Estimates only: a machine-learned model predicted what each named method would give, and no value below is a calculation or measurement. Some random noise has been added.

Our ML-predicted HSE06 estimate of the pair binding energy for the nearest-neighbour pair of Bi substituting for N and one Ca atom in place of a host B atom in bulk hexagonal BN (remark: all defects neutral) is 3.8 eV.
At the ML-predicted HSE06 level, the neutral complex binding energy for one vanadium atom in an interstitial position and an interstitial Ti atom in adjacent positions in the Y2O3 lattice is 0.92 eV.
For the pair binding energy (energy of the isolated neutral defects minus that of the neutral pair) of a defect pair in Si (Fd-3m) with a single Pd interstitial next to interstitial Fe, ML-predicted HSE06 yields 1.1 eV.
For reference, the ML-predicted HSE06 pair binding energy (neutral charge states, negative if unbound) for O occupying one Ge site immediately neighbouring an interstitial Co atom in SiGe, ordered as zinc blende (the real alloy is random) is 1.75 eV.
At the ML-predicted HSE06 level, the trap binding energy (last interstitial only, all species neutral, positive if trapped) for interstitial Zn attached to a vacant site bordered by one Mg in substitutional positions in Ge (Fd-3m) is 3.2 eV.
As for one Mo atom in an interstitial position sitting between the Mo3Ge (A15) film and the Si(001) surface (remark: an idealized interface), the segregation energy (minimum dopant energy over interface sites minus its energy within the semiconductor) with ML-predicted r2SCAN comes out at about -3.40 eV.
In this work, the neutral binding energy (referenced to the two isolated neutral defects, positive if pairing is favoured) for Na occupying one Zn site and a vacant Zn site side by side in zinc-blende ZnSe at the ML-predicted HSE06 level is 0.8 eV.
Method: ML-predicted r2SCAN+rVV10; property: film-substrate work of separation (including relaxation, with the impurity remaining on the surface where it is more stable); structure: a layer of Sb(0001) on a substrate of LaOBr(001) (matlockite structure) with Mn at 2.9 atoms per nm² sandwiched between them (remark: this method failed a lab check: a work of adhesion's change between two substrates); value: about 0.3 J/m2.
